Estimated by a model fitted to DFT

ML-predicted HSE06 predicts that the first-neighbour pair formed by a single W atom replacing Hf and substitutional Ti on the Hf site in monoclinic HfO2 (remark: shallow levels aren't counted) has a (-1/-2) level measured from the valence band maximum of 5.08 eV.
ML-estimated HSE06 gives substitutional Si on the O site and Re occupying one Ce site on neighbouring sites in ceria (CeO2) (remark: shallow levels aren't counted) a E(-1/-2) − E_VBM of 3.24 eV.
ML-HSE06 gives a nearest-neighbor pair of a Na_i interstitial and Sr on the Si site in α-quartz SiO2 (remark: shallow levels aren't counted) a (0/-1) level measured from the valence band maximum of 2.37 eV.
ML-HSE06 predicts that the Ti-on-Hf substitution next to Cu occupying one Zr site in HfZrO4 [Pc] (an ordered alloy) (remark: shallow levels aren't counted) has a E(-3/-4) − E_VBM of 4.25 eV.
estimated HSE06 gives interstitial F beside interstitial Cr in wurtzite GaN [P63mc] (remark: shallow levels aren't counted) a transition level above valence band (+2/+1) of 0.8 eV.
surrogate HSE06 predicts that the N_O-Nb_Mg complex in rock-salt MgO (remark: shallow levels aren't counted) has a transition level above valence band (0/-1) of 6.02 eV.
ML-predicted HSE06 predicts that a complex of fluorine on the oxygen site and an extra, interstitial cobalt atom in beta-Ga2O3 (remark: shallow levels aren't counted) has a transition level for +3/+2 relative to the VBM of 2.07 eV.
surrogate HSE06 gives one Cl atom in an interstitial position immediately neighbouring interstitial Li in 4H-SiC (remark: shallow levels aren't counted) a +2/0 level, VBM-referenced of 1.9 eV.
estimated HSE06 gives the Cr_i defect next to Ag occupying one Ga site in zinc-blende GaAs (remark: shallow levels aren't counted) a transition level above valence band (0/-1) of 0.81 eV.
estimated HSE06 predicts that a complex of substitutional Zn on the Y site and Ti on the Y sublattice at nearest-neighbour separation in bixbyite Y2O3 (remark: shallow levels aren't counted) has a E(+1/0) − E_VBM of 0.95 eV.
ML-estimated HSE06 predicts that a nearest-neighbor pair of Te at an O site and Ca at a Sn site in rutile SnO2 (remark: shallow levels aren't counted) has a +4/+2 ionization level above the VBM of 0.96 eV.
surrogate HSE06 predicts that a nearest-neighbor pair of strontium at an aluminum site and chlorine at an oxygen site in α-Al2O3 (remark: shallow levels aren't counted) has a (0/-2) level measured from the valence band maximum of 8.08 eV.
surrogate HSE06 gives the nearest-neighbour pair of Fe substituting for Al and the Al monovacancy in wurtzite AlN (remark: shallow levels aren't counted) a 0/-1 ionization level above the VBM of 1.92 eV.
estimated HSE06 gives K on Zr's site next to S on O's site in m-ZrO2 (remark: shallow levels aren't counted) a ε(-1/-3) − E_V of 2.77 eV.
estimated HSE06 gives a complex of a Re atom occupying a Ga site and a missing Ga atom in zinc-blende GaP [F-43m] (remark: shallow levels aren't counted) a thermodynamic charge transition level (-2/-3) from the valence band of 1.82 eV.
estimated HSE06 predicts that the nearest-neighbour configuration of an interstitial Mn atom and the N_i defect in Si-I (remark: shallow levels aren't counted) has a +1/0 charge-state transition energy above the VBM of 0.6 eV.
ML-estimated HSE06 gives the first-neighbour pair formed by Na occupying one Si site and a vacancy on the N sublattice in β-Si3N4 (remark: shallow levels aren't counted) a ε(+2/0) above the valence band maximum of 0.9 eV.
surrogate HSE06 gives the first-neighbour pair formed by the Be-on-In substitution and the C interstitial in bixbyite In2O3 (remark: shallow levels aren't counted) a +3/+1 level, VBM-referenced of 2.33 eV.
ML-estimated HSE06 predicts that a nearest-neighbor pair of an extra, interstitial Cu atom and Si replacing a Zn atom in wurtzite ZnO (remark: shallow levels aren't counted) has a +3/+1 level, VBM-referenced of 2.3 eV.
estimated HSE06 predicts that Cd substituting for Si next to S replacing an O atom in Si2N2O [Cmc21] (remark: shallow levels aren't counted) has a transition level for +3/+2 relative to the VBM of 0.61 eV.
estimated HSE06 gives the 1NN complex of substitutional W on the B site with the F_i defect in BN [F-43m] (remark: shallow levels aren't counted) a thermodynamic +2/+1 level above the valence band of 2.34 eV.
estimated HSE06 predicts that the Fe-on-Si substitution and Lu substituting for Zr on neighbouring sites in ZrSiO4 [I41/amd] (remark: shallow levels aren't counted) has a position of the +1/0 level above the VBM of 0.21 eV.